LiRhS2 [P3m1] was studied in ML-r2SCAN+rVV10, where its hole effective mass equals 2.0 m0. V3IrPt2 [Imma] was studied in ML-r2SCAN, where its estimated band gap equals 0.0 eV. Within ML-r2SCAN, Ge in dilute solid solution in body-centered cubic Ta is found to have a solution energy relative to the elemental solute of -0.6 eV. Within ML-r2SCAN+rVV10 with HSE06 band edges, a film of Pt3Sn(111) on TeO2(101) is found to have a ΦBn of 1.9 eV. C6H6LaNO8S [P-1] was studied in ML-r2SCAN, where its high-frequency relative permittivity equals 3.0. The (112) surface of CuRh2O4 [I41/amd] was studied in ML-r2SCAN, where its surface energy σ equals 1.4 J/m². a film of In(101) on CaMoO4(001) was studied in ML-r2SCAN+rVV10 (remark: this method failed a lab check), where its work of separation W_sep equals 0.4 J/m². Within ML-r2SCAN, C8H6F3N5O2 [P-1] is found to have an electron effective mass of 7 m0. the junction between In0.8125Ga0.1875As0.875P0.125 and In0.0625Al0.25Ga0.6875As0.75P0.25 (substrate: GaAs(110)) was studied in ML-HSE06 + SOC (remark: this method failed a lab check), where its conduction band discontinuity ΔEc (positive if higher in In0.0625Al0.25Ga0.6875As0.75P0.25) equals 0.7 eV. Within ML-r2SCAN, Sr2IrO5 [Pnma] is found to have an E_form of -2.1 eV per atom. Within ML-r2SCAN, Zr13CrCo32Ge16 [Pm] is found to have a modulus of elasticity in shear of 95 GPa. Within ML-r2SCAN with HSE06's shift, glassy Si0.51Mg0.25B0.24O1.488N0.095 (remark: a learned potential made the glass; this method failed a lab check) is found to have an estimated Tauc optical gap of 6.4 eV. Within ML-PBEsol, LaTh7Ni8AgAs7 [Pnma] is found to have a bulk modulus B of 126 GPa. Within ML-r2SCAN, a (211) slab of Mg3Al2 [P42/mnm] is found to have a surface energy σ of 0.8 J/m². the Si/a-Al0.8Si0.2O0.64N0.64 interface was studied in ML-r2SCAN with hybrid band edges (remark: a learned potential made the glass; this method failed a lab check), where its electron tunneling barrier equals 1.3 eV. Within an ML model of a dielectric-dependent hybrid + SOC, LaScO3/SrHfO3 on La0.5Y0.5ScO3(001) (remark: this method failed a lab check) is found to have a conduction band discontinuity ΔEc (positive if higher in SrHfO3) of -0.4 eV.